Machine-learning estimates, not calculations

silicon-I, Zn-Mn pair (Zn_Si–Mnᵢ); estimated DFT-HSE06 (remark: shallow levels aren't counted); (+/0) defect level above the top of the valence band 0.43 eV
β-gallium(III) oxide, Al-Cr pair (Al_Ga–Crᵢ); estimated DFT-HSE06 (remark: shallow levels aren't counted); (+/0) defect level above the top of the valence band 3.8 eV